Surrogate-model predictions

Calculations on the CoSi2(111)/1L-MoSe2 junction with ML-r²SCAN+rVV10 with HSE06 band edges (remark: this method failed a lab check) yield an electron Schottky barrier of 1.23 eV.
Calculations on the HfSiS/1L-GeSe junction with ML-r²SCAN+rVV10 with HSE06 band edges (remark: this method failed a lab check) yield an electron Schottky barrier of 1.40 eV.
With ML-r²SCAN+rVV10 with HSE06 band edges, we obtain for the IrTe2/1L-ZrNCl junction (remark: this method failed a lab check) an electron Schottky barrier of 0.45 eV.
Calculations on the Cu3Au(111)/1L-h-BN junction with ML-r²SCAN+rVV10 with HSE06 band edges (remark: this method failed a lab check) yield an electron Schottky barrier of 3.27 eV.
Calculations on the TaSe2/1L-α-In2Se3 (tetrahedral In down) junction with ML-r²SCAN+rVV10 with HSE06 band edges (remark: this method failed a lab check) yield an electron Schottky barrier of 1.29 eV.
With ML-r²SCAN+rVV10 with HSE06 band edges, we obtain for the IrTe2/1L-Bi2Se3 junction (remark: this method failed a lab check) an electron Schottky barrier of -0.40 eV.
Calculations on the NbC(100)/1L-antimonene junction with ML-r²SCAN+rVV10 with HSE06 band edges (remark: this method failed a lab check) yield an electron Schottky barrier of 0.43 eV.
With ML-r²SCAN+rVV10 with HSE06 band edges, we obtain for the Sc(0001)/1L-SnS junction (remark: this method failed a lab check) an electron Schottky barrier of 0.95 eV.
Calculations on the Cu(100)/1L-SnO junction with ML-r²SCAN+rVV10 with HSE06 band edges (remark: this method failed a lab check) yield an electron Schottky barrier of 1.59 eV.
Calculations on the TaC(100)/1L-BiOCl junction with ML-r²SCAN+rVV10 with HSE06 band edges (remark: this method failed a lab check) yield an electron Schottky barrier of -0.49 eV.
Calculations on the Ir(111)/1L-SnSe junction with ML-r²SCAN+rVV10 with HSE06 band edges (remark: this method failed a lab check) yield an electron Schottky barrier of 0.77 eV.
Calculations on the Sb(01-12)/1L-GaSe junction with ML-r²SCAN+rVV10 with HSE06 band edges (remark: this method failed a lab check) yield an electron Schottky barrier of 0.86 eV.
Calculations on monolayer ZrSe2 on NbN(100) with ML-r²SCAN+rVV10 with HSE06 band edges (remark: this method failed a lab check) yield an electron Schottky barrier of 0.21 eV.
With ML-r²SCAN+rVV10 with HSE06 band edges, we obtain for the NiSi2(111)/1L-GeS junction (remark: this method failed a lab check) an electron Schottky barrier of 1.12 eV.
Calculations on the Re(10-10)/1L-PtSe2 junction with ML-r²SCAN+rVV10 with HSE06 band edges (remark: this method failed a lab check) yield an electron Schottky barrier of 1.52 eV.
Calculations on the Cu(110)/1L-Bi2Se3 junction with ML-r²SCAN+rVV10 with HSE06 band edges (remark: this method failed a lab check) yield an electron Schottky barrier of -0.81 eV.
With ML-r²SCAN+rVV10 with HSE06 band edges, we obtain for monolayer MoS2 on As(0001) (remark: this method failed a lab check) an electron Schottky barrier of 0.28 eV.
With ML-r²SCAN+rVV10 with HSE06 band edges, we obtain for monolayer h-BN on IrAu2 (remark: this method failed a lab check) an electron Schottky barrier of 3.67 eV.
With ML-r²SCAN+rVV10 with HSE06 band edges, we obtain for the Ru(10-11)/1L-InSe junction (remark: this method failed a lab check) an electron Schottky barrier of 0.98 eV.
With ML-r²SCAN+rVV10 with HSE06 band edges, we obtain for the Pb(111)/1L-α-In2Se3 (tetrahedral In down) junction (remark: this method failed a lab check) an electron Schottky barrier of 0.12 eV.
With ML-r²SCAN+rVV10 with HSE06 band edges, we obtain for monolayer InSe on Zn(0001) (remark: this method failed a lab check) an electron Schottky barrier of 0.21 eV.
Calculations on the Al(110)/1L-GaS junction with ML-r²SCAN+rVV10 with HSE06 band edges (remark: this method failed a lab check) yield an electron Schottky barrier of 0.48 eV.
With ML-r²SCAN+rVV10 with HSE06 band edges, we obtain for the Bi(0001)/1L-HfSe2 junction (remark: this method failed a lab check) an electron Schottky barrier of 0.19 eV.
Calculations on the CuZn(110)/1L-SnSe2 junction with ML-r²SCAN+rVV10 with HSE06 band edges (remark: this method failed a lab check) yield an electron Schottky barrier of 0.28 eV.